Calculated results with some random noise added

Calculations on the Ti_Hf-F_i pair in m-HfO2 with approximate HSE06 (remark: the host may rearrange around Ti_Hf–F_i(0); Ti_Hf–F_i can rearrange into a lower defect) yield a transition level above valence band (0/-1) of 1.01 eV.